Estimated by a model fitted to DFT

Im-3m Nb(110) on Pnma GdScO3(001) by ML-r2SCAN+rVV10 (remark: this method failed a lab check: work of separation) → work of separation per unit area 2.45 J m-2
F-43m CdS(110) on P3221 SiO2(10-11) by ML-r2SCAN+rVV10 → work of separation per unit area 1.37 J m-2
tetragonal Ir3Si(001) deposited on B2 TbZn(100) by ML-r2SCAN+rVV10 → work of separation per unit area 5.03 J m-2
Pbcn Mo2C(101) on P-6m2 InSe(0001) by ML-r2SCAN+rVV10 (remark: this method failed a lab check: work of separation) → work of separation per unit area 1.47 J m-2
P-31c Ti3O(0001) on P-3m1 BaMg2P2(0001) by ML-r2SCAN+rVV10 (remark: this method failed a lab check: work of separation) → work of separation per unit area 1.89 J m-2
I-42d ZnCN2(110) on I41/a CaMoO4(101) by ML-r2SCAN+rVV10 → work of separation per unit area 0.97 J m-2
tetragonal HfH2(101) deposited on tetragonal TiH2(101) by ML-r2SCAN+rVV10 → work of separation per unit area 2.56 J m-2
tetragonal CuAu(110) deposited on tetragonal YB4(110) by ML-r2SCAN+rVV10 → work of separation per unit area 3.17 J m-2